These calculated values have been blurred a little, so none is exact.

Based on approximate dielectric-dependent hybrid with spin–orbit coupling, the hole barrier from the first layer into the second for the PbHf0.5Ge0.5O3/YScO3 heterojunction, pseudomorphic on PbHf0.5Ge0.5O3(001) is estimated at 0.69 eV.
Note that the approximate HSE06 with spin–orbit coupling hole barrier from the first layer into the second for In0.5Al0.1875Ga0.3125P/GaAs on GaAs(001) is -0.68 eV.
In the approximate HSE06 with spin–orbit coupling description of the AlAs0.75P0.25/In0.3125Al0.6875P heterojunction, pseudomorphic on GaAs(001), the hole barrier from the first layer into the second is about 0.16 eV.
We report the approximate HSE06 with spin–orbit coupling hole barrier from the first layer into the second for the AlAs/AlAs0.4375P0.5625 heterojunction, pseudomorphic on GaAs(001) as about 0.37 eV.
Note that the approximate HSE06 with spin–orbit coupling hole barrier from the first layer into the second for In0.25Al0.75P/AlAs0.625P0.375 on In0.25Al0.75P(001) is about -0.4 eV.
The predicted hole barrier from the first layer into the second for the CdSe0.1875Te0.8125/Hg0.5Cd0.5Te heterojunction, pseudomorphic on CdTe(001), using approximate HSE06 with spin–orbit coupling, is -0.4 eV.
At the approximate HSE06 with spin–orbit coupling level, the hole barrier from the first layer into the second for the Al0.5625Ga0.4375N/In0.0625Al0.9375N heterojunction, pseudomorphic on AlN(0001) (remark: this method failed a lab check: barrier for holes) is 0.2 eV.
In this work, the hole barrier from the first layer into the second for the Al0.75Ga0.25N/Al0.4375Ga0.5625N heterojunction, pseudomorphic on GaN(0001) (remark: this method failed a lab check: barrier for holes) at the approximate HSE06 with spin–orbit coupling level is about -0.14 eV.
What does approximate HSE06 with spin–orbit coupling give for the hole barrier from the first layer into the second of the GaAs0.125Sb0.875/In0.125Ga0.875Sb heterojunction, pseudomorphic on GaSb(001)? about 0.0 eV.
[approximate HSE06 with spin–orbit coupling] The hole barrier from the first layer into the second for Al0.375Ga0.625As0.5625Sb0.4375/Al0.0625Ga0.9375As0.4375Sb0.5625 on InP(001) is -0.24 eV.
The approximate HSE06 with spin–orbit coupling hole barrier from the first layer into the second for the In0.5625Ga0.4375P/In0.375Al0.625P heterojunction, pseudomorphic on GaAs(001) is 0.44 eV.
Estimated hole barrier from the first layer into the second for GaSb/In0.125Al0.875As0.25Sb0.75 on GaSb(001) (approximate HSE06 with spin–orbit coupling): 0.4 eV.
For reference, the approximate HSE06 with spin–orbit coupling hole barrier from the first layer into the second for the In0.1875Al0.625Ga0.1875N/In0.1875Al0.8125N heterojunction, pseudomorphic on GaN(0001) (remark: this method failed a lab check: barrier for holes) is -0.27 eV.
In this work, the hole barrier from the first layer into the second for the MgS0.75Te0.25/Hg0.0625Cd0.9375S heterojunction, pseudomorphic on InP(001) at the approximate HSE06 with spin–orbit coupling level is 0.13 eV.
